Estimates from a network trained on simulations for known or invented materials (not first-principles results).

Within ML-r²SCAN, Zr3Ti2Nb3Tc4N4 in No. 25 is found to have a lowest plasma frequency ω_p of 2.2 eV. Within ML-r²SCAN, Hf2Gd2NiCuZn2 in No. 115 is found to have a lowest plasma frequency ω_p of 2.9 eV. LaNiPtSb2 in No. 129 was studied in ML-r²SCAN, where its lowest plasma frequency ω_p equals 2.7 eV. Within ML-r²SCAN, Sr3Sb4Pb4 in Immm is found to have a lowest plasma frequency ω_p of 2.0 eV. CaYBeNi in No. 123 was studied in ML-r²SCAN, where its lowest plasma frequency ω_p equals 3.3 eV. SrCu2Si2 in I4/mmm was studied in ML-r²SCAN, where its lowest plasma frequency ω_p equals 5.5 eV. Within ML-r²SCAN, Ti3Ni4As4 in No. 6 is found to have a lowest plasma frequency ω_p of 0.8 eV. TbPd5Li4 in No. 123 was studied in ML-r²SCAN, where its lowest plasma frequency ω_p equals 4.3 eV. Ta4TiRe6GeC4 in No. 187 was studied in ML-r²SCAN, where its lowest plasma frequency ω_p equals 2.4 eV. Within ML-r²SCAN, Pt5RuAl2 in No. 55 is found to have a lowest plasma frequency ω_p of 4.0 eV. Within ML-r²SCAN, Ba2Ga2Al3 in No. 12 is found to have a lowest plasma frequency ω_p of 2.4 eV. Within ML-r²SCAN, Sc4Rh2Ag in No. 166 is found to have a lowest plasma frequency ω_p of 3.7 eV.